Surrogate-model predictions

* Pb(001) on YSi(010) (CrB structure): ML-estimated r2SCAN+rVV10 (remark: this method has passed no lab check, and failed one on pairs that react) reversible work per unit area to separate the interface into two free surfaces 1.3 J m-2